We used a machine-learned model to estimate what the named method would give for every value below; these are not calculations or measurements. Some random noise has been added.

In ML-estimated r2SCAN+rVV10, the relaxed work of adhesion associated with RuAl(110) on CaF2(110) with 8.4e14 C atoms per square centimetre between them (remark: this method failed a lab check: a work of adhesion's change between two substrates) is 0.61 J/m2.
Entry for the Ta(110)/TiAl-ended Ti3AlN(001) boundary decorated with F at an areal density of 8.9 nm^-2 (remark: not checked against measurements): ML-estimated r2SCAN work of separation (relaxed, with the impurity staying on whichever surface gives the lower energy) = 1.1 J/m2.
We consider the interface between Cd(0001) and B-ended HfB2(0001) containing B at a coverage of 0.85 ML (remark: this method has passed no lab check, and failed one on pairs that react), for which the ML-estimated r2SCAN+rVV10 relaxed work of adhesion is about 1.5 J/m2.
The short answer is that the ML-estimated r2SCAN+rVV10 impurity-modified work of separation for the Au(001)/Sc2O3(110) interface with 10.3 atoms/nm² of F (remark: this method failed a lab check: a work of adhesion's change between two substrates) is about 2.0 J/m2.
Modelling an interface holding 5.3 atoms of Cl per square nanometre between Ni(111) and Y2SiO5(-111) (remark: this method failed a lab check: a work of adhesion's change between two substrates) with ML-estimated r2SCAN+rVV10, one finds that the work of separation is about 0.50 J/m2.
Next is the V(110)/LiTaO3(10-10) interface with Mn impurities at 1.3e15 cm⁻² (remark: this method failed a lab check: a work of adhesion's change between two substrates), where ML-estimated r2SCAN+rVV10 puts the work of separation after relaxation at 1.97 J/m2.
Using ML-estimated r2SCAN+rVV10, we find that the interfacial work of separation for an interface holding 1.2e15 atoms/cm² of F between Ba(110) and Ni2Si(100) (remark: this method has passed no lab check, and failed one on pairs that react) is 2.24 J/m2.
As for Sb(0001) in contact with Si-ended W5Si3(110) across an interface containing S at a coverage of 2.00 ML (remark: this method has passed no lab check, and failed one on pairs that react), the relaxed film-substrate work of separation with ML-estimated r2SCAN+rVV10 comes out at 0.58 J/m2.
Checked the ML-estimated r2SCAN relaxed separation work for the interface between Cu(001) and TiN(001) containing B impurities at 2.5e14 cm⁻² (remark: not checked against measurements) and got 1.9 J/m2.
Entry for a layer of La(111) on a substrate of CaF2(110) with 10.4 atoms/nm² of O sandwiched between them (remark: this method failed a lab check: a work of adhesion's change between two substrates): ML-estimated r2SCAN+rVV10 relaxed work of separation (cost per unit area of detaching the film, with the impurity on the more favourable face) = 0.98 J/m2.
The entry for TaSi2(10-11) covered first with 6.8 atoms of Si per square nanometre and then with Tl(0001) (remark: not checked against measurements) records the ML-estimated r2SCAN relaxed adhesion energy (work per area to split the interface, minimized over which surface keeps the impurity) as 0.78 J/m2.
In the ML-estimated r2SCAN description of a film of Na(110) on corundum-structured Al2O3(0001) with 4.1e14 H atoms per square centimetre at the interface (remark: not checked against measurements), the relaxed work of separation (impurity left on the energetically preferred surface) is about 1.5 J/m2.
Going by ML-estimated r2SCAN+rVV10, the film-substrate work of separation (including relaxation, with the impurity remaining on the surface where it is more stable) for Pt3Sn(111) on O-ended PdCoO2(0001) with 4.5e14 atoms/cm² of B between them (remark: this method has passed no lab check, and failed one on pairs that react) should be 3.2 J/m2.
Method: ML-estimated r2SCAN+rVV10; property: work of adhesion (energy per area to part the interface into relaxed surfaces, leaving the impurity where the energy is lower); structure: a layer of Rh(111) on a substrate of rutile-structured TiO2(110) with Cl impurities at 2.6e14 cm⁻² sandwiched between them (remark: this method failed a lab check: a work of adhesion's change between two substrates); value: 0.69 J/m2.
Modelling Mo(110) on V-ended V3Si(001) with H at a coverage of 0.75 ML trapped beneath the film (remark: not checked against measurements) with ML-estimated r2SCAN, one finds that the relaxed adhesion energy (work per area to split the interface, minimized over which surface keeps the impurity) is 3.06 J/m2.
We report the ML-estimated r2SCAN impurity-modified work of separation for In(101)/Al-ended AlB2(0001) with N impurities at 4.3e14 cm⁻² between film and substrate (remark: not checked against measurements) as about 1.0 J/m2.
